Estimates, from a fitted model

# ML-estimated linear coefficient of thermal expansion [10⁻⁶/K]; ML-estimated atomic volume Ω [Å³]; ML-estimated Debye temperature [kelvin]
LaNb0.6Mg0.4S3: 13.3 21.6 306
PrSc7O12: 9.0 12.01 635
Na0.99Fe0.56Ni0.44O2: 11.0 10.60 495
ZnMg3Te3Se: 6.0 29.9 214
Mn3Bi0.03Sb0.97N0.91: 17.7 13.93 321
PbGeF6: 19.0 12.83 265
Ni3O2: 12.1 9.81 460
LaCr0.93Mg0.07O3: 8.9 11.72 525
Mo0.64V0.36: 6.7 14.90 428
Sr8Ga8.15Si4P33.85: 10.1 21.3 361
Ni0.3367Cu0.1443Fe2.514O4 (Fd-3m): 9.1 10.40 536
Ba4O10YYb3: 10.6 16.73 342
Sr2Al3O9: 11.1 13.04 489
Sn2Re6S11: 9.5 19.11 238
Fe2Ge3Mo5O20: 6.3 11.83 474
Ta12S6.09O22.91: 4.3 14.30 339
IN6: 37.4 18.13 161
TeCd0.09Pb0.91: 20.5 33.0 167
BaAl2Ag2GeS7: 10.2 22.9 257
Ti3Si0.1Ge0.9C2: 8.6 12.23 728
Dy1.9Lu0.1O3: 8.2 15.03 385
N18H4Sr12In: 16.0 15.89 325
HfMg: 12.8 22.3 259
FeDySe: 13.3 19.43 261
AlSi2HS6: 13.2 21.6 285
cubic Co3O (Pm-3m): 11.7 10.48 398
ScAgSe2: 14.3 22.1 216
V2H0.9118F0.0282: 10.0 9.95 515
K3Ca4N2Cl5: 21.2 23.6 327
V3HgO3F11: 21.6 13.89 226
cubic Mg2DyTaO6 (Fm-3m): 8.5 11.51 495
Ti0.92Nb0.08: 9.9 17.58 330